## rhombohedral Sr3Y4MnO8 (R-3m, No. 166)
ML-DFT-PBEsol results
phonon-limited resistivity at 300 K: 51 μΩ cm

## CaRu5 (P6/mmm)
ML-DFT-PBEsol results
phonon-limited resistivity at 300 K: 33.8 μΩ cm